Estimated by a model fitted to DFT

HfZrO₄ (space group Pc), Vac_{Zr}–Fe_{Hf} complex, an ordered alloy by ML-estimated HSE06 (remark: shallow levels aren't counted) → trap level E_t − E_v (0/1+) 0.77 eV
α-quartz SiO2 (space group P3221), Ca on Si's site next to Zn on Si's site by ML-HSE06 (remark: shallow levels aren't counted) → trap level E_t − E_v (4-/3-) 4.73 eV